niobium molybdenum aluminum silicide (Nb3Mo3AlSi) (space group R3)
functional: ML-r2SCAN meta-GGA
bulk resistivity at room temperature: 59 μΩ·cm

titanium niobium carbide (Ti2Nb3C) (space group I4/mmm)
functional: ML-DFT (PBEsol)
bulk resistivity at room temperature: 56 μΩ·cm

lanthanum platinum aluminum nitride (LaPtAlN) (space group Amm2)
functional: ML-DFT (PBEsol)
bulk resistivity at room temperature: 32.7 μΩ·cm

intermetallic Co5Fe4 (space group I4/mmm)
functional: ML-DFT (PBEsol)
bulk resistivity at room temperature: 2.71 μΩ·cm

Sc10Sn3Sb2N5 (space group P63/mmc)
functional: ML-r2SCAN meta-GGA
bulk resistivity at room temperature: 27.3 μΩ·cm

hafnium magnesium zirconium carbide (Hf3MgZrC5) (space group Imm2)
functional: ML-r2SCAN meta-GGA
bulk resistivity at room temperature: 18.4 μΩ·cm

intermetallic Ga3Ta (space group P4/mmm)
functional: ML-r2SCAN meta-GGA
bulk resistivity at room temperature: 24.2 μΩ·cm

intermetallic Tm12Mg3W (space group R-3m)
functional: ML-r2SCAN meta-GGA
bulk resistivity at room temperature: 144 μΩ·cm